## TaNi3 (010) [Pmmn] contact on zirconium oxysulfide (100) [P2_13]
ML-r²SCAN+rVV10 with HSE06 band edges results
remark: this method failed a lab check
Schottky barrier height for electrons: 0.98 eV